Properties predicted by machine learning for real and hypothetical materials (not first-principles results)

K$_4$Al$_7$Tl$_4$NiO$_{16}$ (space group P1) | ML-HSE06 | predicted band gap 2.5 eV
Ca (space group R$\bar{3}$m), cobalt dissolved at low concentration | ML-r²SCAN+rVV10 | heat of solution from its element 1.2 eV
Rb$_3$AcBi$_2$S$_6$ (space group C2/m) | ML-HSE06 | predicted band gap 3.0 eV
ordered Sn$_{0.25}$Ge$_{0.75}$Te (space group Cmmm) | ML-r²SCAN+rVV10 | predicted band gap 0.0 eV